Machine-learning estimates for possibly hypothetical materials (not first-principles results):

TaB$_2$ (10-11) on CaS (100) was studied in ML-r2SCAN+rVV10 with HSE06 band edges (remark: this method failed a lab check), where its E$_c$ − E$_F$ at the interface equals 1.0 eV.
AuP in Imma was studied in ML-DFT (r2SCAN) (remark: without LO-TO splitting), where its highest-frequency Γ mode without LO–TO splitting equals 503 cm⁻¹.
K$_2$PtS$_2$ (011) with a Cu$_2$HgGeS$_4$ (001) overlayer was studied in ML-r2SCAN+rVV10 with HSE06 band edges, where its barrier height for holes going from Cu$_2$HgGeS$_4$ to K$_2$PtS$_2$ equals -0.2 eV.
Al alloyed with Se (T = 400 K) was studied in ML-DFT (r2SCAN), where its grain-boundary segregation free energy ΔG$_{seg}$ equals -0.9 eV.